Machine-learning estimates, not calculations

HfZrO4 (Pc), nearest-neighbor pair of Si substituting for Zr and N at an O site, an ordered alloy by estimated HSE06 => binding energy for E_F pinned at mid-gap 0.49 eV
zinc-blende ZnTe, Sn atom at an interstitial site [+2] by ML-estimated HSE06 => migration barrier 1.14 eV
wurtzite GaN, potassium atom occupying a gallium site paired with interstitial lithium by ML-predicted HSE06 (remark: shallow levels aren't counted) => +1/0 charge-state transition energy above the VBM 0.71 eV
β-Ga2O3, V_O defect in the first coordination shell of Nb at a site normally held by Ga by surrogate HSE06 => binding energy for E_F pinned at the host's own trapped hole's level -1.27 eV